Estimated by a model fitted to DFT

ML-estimated HSE06 run on α-quartz SiO2 (P3221), Se on O's site next to interstitial Fe finished: binding energy (positive if they attract) (Se_O(0) + Fe_i(+1) → Se_O–Fe_i(+1)) = 0.28 eV
estimated r2SCAN run on wurtzite ZnO, interstitial vanadium diffusion, charge state +4 finished: migration barrier = 1.33 eV
ML-estimated r2SCAN run on monoclinic ZrO2, interstitial vanadium diffusion, charge state +4 finished: migration barrier = 2.17 eV
surrogate HSE06 run on 4H-SiC, (Si_C–Sb_Si) defect complex finished: binding energy (positive if they attract) (Sb_Si(+1) + Si_C(0) → Sb_Si–Si_C(+1)) = 0.16 eV
estimated HSE06 run on hexagonal La2O3 (P-3m1, trigonal), vanadium interstitial next to Y on the La site finished: binding energy (positive if they attract) (Y_La(0) + vanadium_i(+2) → Y_La–vanadium_i(+2)) = 0.32 eV
surrogate HSE06 run on diamond cubic Si, (Si_i–Cu_i) defect complex (remark: shallow levels aren't counted) finished: transition level above valence band (+1/0) = 0.46 eV
ML-HSE06 run on zincblende GaSb, La–vacancy pair moving on the Ga sublattice, charge state -1 finished: migration barrier = 2.13 eV
ML-predicted HSE06 run on C (Fd-3m), In on C's site next to interstitial C (remark: shallow levels aren't counted) finished: transition level above valence band (+1/0) = 1.5 eV
estimated r2SCAN run on ordered zincblende GaInAs2, interstitial Al (Al_i) diffusion, charge state +1 finished: migration barrier = 0.94 eV
ML-predicted HSE06 run on wurtzite AlN (P63mc, hexagonal), (Si_N–O_N) defect complex (remark: shallow levels aren't counted) finished: transition level above valence band (+3/+2) = 0.6 eV
ML-HSE06 run on cubic InP (F-43m, cubic), (Ga_P–As_P) defect complex finished: binding energy (positive if they attract) (between neutral defects) = 0.23 eV
ML-estimated HSE06 run on θ-Al2O3 (C2/m, monoclinic), (Ti_Al–F_O) defect complex (remark: shallow levels aren't counted) finished: transition level above valence band (+1/0) = 4.73 eV
ML-estimated r2SCAN run on polar orthorhombic HfO2, N–vacancy pair moving on the O sublattice, charge state -1 finished: migration barrier = 2.55 eV
ML-predicted HSE06 run on beta-Si3N4, (Sn_Si–Si_N) defect complex (remark: shallow levels aren't counted) finished: transition level above valence band (+1/-1) = 2.62 eV
ML-predicted HSE06 run on rutile SnO2, (N_O–N_O) defect complex finished: binding energy (positive if they attract) (N_O(-1) + N_O(0) → N_O–N_O(-1)) = 0.2 eV
surrogate HSE06 run on alpha-SnO (P4/nmm), I on O's site next to N on O's site finished: binding energy (positive if they attract) (I_O(+1) + N_O(-1) → I_O–N_O(0)) = 0.42 eV
ML-estimated HSE06 run on beta-Ga2O3, (N_O–Cd_Ga) defect complex finished: binding energy (positive if they attract) (between neutral defects) = 1.14 eV
ML-predicted r2SCAN run on tetragonal TiSrO3, interstitial Ba (Ba_i) diffusion, charge state +2 finished: migration barrier = 1.55 eV
ML-estimated HSE06 run on bixbyite In2O3, (O_i–Be_In) defect complex finished: binding energy (positive if they attract) (Be_In(+1) + O_i(+1) → Be_In–O_i(+2)) = 1.41 eV
ML-predicted HSE06 run on zincblende GaAs (F-43m, cubic), (Na_Ga–Ba_Ga) defect complex (remark: shallow levels aren't counted) finished: transition level above valence band (-1/-2) = 0.66 eV
ML-estimated HSE06 run on cubic Sc2O3, (Ti_Sc–Cl_O) defect complex (remark: shallow levels aren't counted) finished: transition level above valence band (+4/+2) = 0.09 eV
estimated HSE06 run on sphalerite (ZnS), (Zr_Zn–W_Zn) defect complex finished: binding energy (positive if they attract) (between neutral defects) = 0.66 eV
estimated HSE06 run on hexagonal BN, interstitial La (La_i) diffusion, charge state +1 finished: migration barrier = 0.48 eV
ML-r2SCAN run on garnet Al5Y3O12, S–vacancy pair moving on the O sublattice, charge state +2 finished: migration barrier = 1.84 eV
surrogate HSE06 run on anatase TiO2 (I41/amd, tetragonal), (Va_Ti–Si_O) defect complex finished: binding energy (positive if they attract) (Si_O(+2) + v_Ti(-4) → Si_O–v_Ti(-2)) = 2.83 eV
estimated HSE06 run on rhombohedral LaAlO3 (R-3c), N on O's site next to Na on La's site finished: binding energy (positive if they attract) (N_O(0) + Na_La(-2) → N_O–Na_La(-2)) = 0.11 eV
surrogate r2SCAN run on bulk 2H-WSe2, interstitial Ge (Ge_i) diffusion, charge state +2 finished: migration barrier = 1.28 eV
ML-estimated HSE06 run on ZnGaInO4 (P2/m, monoclinic), (Ta_Zn–Li_Zn) defect complex, ordered arrangement of the alloy atoms finished: binding energy (positive if they attract) (Li_Zn(-1) + Ta_Zn(+3) → Li_Zn–Ta_Zn(+2)) = 1.25 eV
ML-predicted HSE06 run on sinoite (Si2N2O), (Ta_Si–O_N) defect complex finished: binding energy (positive if they attract) (O_N(-1) + Ta_Si(-1) → O_N–Ta_Si(-2)) = 1.81 eV
surrogate HSE06 run on HfZrO4 (Pc), Te on O's site next to Y on Zr's site, an ordered alloy finished: binding energy (positive if they attract) (Te_O(+2) + Y_Zr(-1) → Te_O–Y_Zr(+1)) = 0.64 eV
estimated HSE06 run on C-type Y2O3, (Be_i–Nb_Y) defect complex finished: binding energy (positive if they attract) (Nb_Y(0) + Be_i(-1) + e⁻ → Nb_Y–Be_i(-2)) = 0.73 eV
ML-estimated HSE06 run on zinc-blende SiGe (F-43m), As on Si's site next to Se on Si's site, an ordered alloy (remark: shallow levels aren't counted) finished: transition level above valence band (+1/0) = 1.04 eV